Surrogate-model predictions

an ML model of a learned potential predicts that melt-quenched amorphous Si0.57Ta0.43O2.21 has a density of 4.20 g/cm³.

ML-RPBE predicts that the (010) surface of Ca3Ga4Ge2 (space group C2/m) has an adsorption energy of O by RPBE of -1.33 eV.

an ML model of a dielectric-dependent hybrid + spin-orbit coupling gives β-Al1.5In0.25Ga0.25O3/β-Al0.75Ga1.25O3 on β-AlGaO3(−201) (remark: this method failed a lab check) an electron barrier from the first layer into the second of -0.38 eV.

ML-r2SCAN meta-GGA predicts that amorphous SiO2/HfO2 with an oxide layer of 75% Be and 25% Pm (remark: a learned potential made the glass; this method failed a lab check; the HfO2 is largely crystalline) has a threshold shift of -0.128 V.